Machine-learning estimates, not calculations

{"formula": "tetragonal NbTe4(111)/face-centered cubic Pd(111) interface", "xc": "estimated r2SCAN+rVV10", "work of separation W_sep [J m⁻²]": 2.14}
{"formula": "body-centered cubic V(100)/hexagonal PtSn(10-10) interface", "xc": "estimated r2SCAN+rVV10", "work of separation W_sep [J m⁻²]": 3.31}